Machine-learning estimates (not first-principles results).

With ML-r²SCAN, we obtain for Ca<sub>4</sub>O<sub>6</sub>Ti (space group R-3c, no. 167) a conduction-band Fröhlich electron–phonon coupling constant of 6.

With ML-r²SCAN, we obtain for BaSe<sub>3</sub>Te (space group P2<sub>1</sub>/m, no. 11) a conduction-band Fröhlich electron–phonon coupling constant of 1.5.

Calculations on Al3InAg4Sn4Te16 (space group I-4) with ML-r2SCAN+rVV10 and r2SCAN yield a conduction-band Fröhlich electron–phonon coupling constant of 0.28.

With ML-r2SCAN+rVV10 and r2SCAN, we obtain for Ba<sub>2</sub>OS (space group Pmn2<sub>1</sub>, no. 31) a conduction-band Fröhlich electron–phonon coupling constant of 2.6.

Calculations on FrPrTe2 (space group Fd-3m) with ML-r2SCAN+rVV10 and r2SCAN yield a conduction-band Fröhlich electron–phonon coupling constant of 1.7.

With ML-r²SCAN, we obtain for ordered Cs<sub>0.875</sub>Na<sub>0.125</sub>HF<sub>2</sub> (space group R-3m, no. 166) a conduction-band Fröhlich electron–phonon coupling constant of 6.

With ML-r2SCAN+rVV10 and r2SCAN, we obtain for Tl5Te2I (space group I4/mcm) a conduction-band Fröhlich electron–phonon coupling constant of 0.7.

Calculations on Ba2NiCaSb2Se (space group Immm) with ML-r2SCAN+rVV10 and r2SCAN yield a conduction-band Fröhlich electron–phonon coupling constant of 1.3.